Machine-learning estimates, not calculations

Mg1 O1, Cr interstitial paired with the H interstitial (Cr_{i}–H_{i}) by surrogate HSE06 (remark: shallow levels aren't counted) -> charge-state transition level (3+/4+) referenced to the VBM 1.22 eV
O1 Zn1, Ga atom occupying a Zn lattice site paired with the F interstitial (Ga_{Zn}–F_{i}) by ML-estimated HSE06 -> pairing energy (isolated defects minus complex) for Ga_{Zn}^{+} + F_{i}^{-} → (Ga_{Zn}–F_{i})^{0} 0.64 eV
Ga1 In1 O4 Zn1 (space group P2/m), Al atom occupying a Zn lattice site paired with a Fe atom occupying an In lattice site (AlZn–FeIn), alloy with ordered site occupancy by ML-predicted HSE06 (remark: shallow levels aren't counted) -> charge-state transition level (0/+) under the CBM 0.77 eV
Hf1 O2 (space group Pca2_1), Al atom occupying a Hf lattice site paired with a P atom occupying a Hf lattice site (AlHf–PHf) by ML-predicted HSE06 -> pairing energy (isolated defects minus complex) for Fermi level at the host's own trapped hole's level 0.72 eV
Te1 Zn1, diffusion of the F_{Te}-V_{Te} complex, -1 charge state by ML-predicted r²SCAN -> migration barrier 2.06 eV
Si, Bi on a lattice site paired with the Co interstitial (Bi_{Si}–Co_{i}) by ML-predicted HSE06 -> pairing energy (isolated defects minus complex) for Bi_{Si}^{+} + Co_{i}^{0} → (Bi_{Si}–Co_{i})^{+} -0.03 eV
θ-Al2O3, Si atom occupying an O lattice site paired with a Sr atom occupying an Al lattice site (SiO–SrAl) by ML-estimated HSE06 -> pairing energy (isolated defects minus complex) for Si_{O}^{4+} + Sr_{Al}^{-} → (Si_{O}–Sr_{Al})^{3+} 3.97 eV
Cd1 Te1, Br atom occupying a Te lattice site paired with an I atom occupying a Te lattice site (BrTe–ITe) by estimated HSE06 -> pairing energy (isolated defects minus complex) for neutral defects -0.07 eV
monoclinic ZrO2 (space group P21/c), Ba on Zr's site next to Na on Zr's site by ML-estimated HSE06 -> pairing energy (isolated defects minus complex) for Ba_{Zr}^{0} + Na_{Zr}^{+} → (Ba_{Zr}–Na_{Zr})^{+} 1.78 eV
alpha-quartz SiO2 (space group P3221), vacancy of O next to interstitial Si by surrogate HSE06 -> pairing energy (isolated defects minus complex) for EF = Ev + Eg/2 1.99 eV
β-Si3N4, Ga atom occupying a Si lattice site paired with a Hf atom occupying a Si lattice site (GaSi–HfSi) by ML-predicted HSE06 (remark: shallow levels aren't counted) -> charge-state transition level (3-/2-) referenced to the VBM 5.38 eV
Ga1 Sb1, diffusion of the Y_{Ga}-V_{Ga} complex, +3 charge state by ML-predicted r²SCAN -> migration barrier 1.85 eV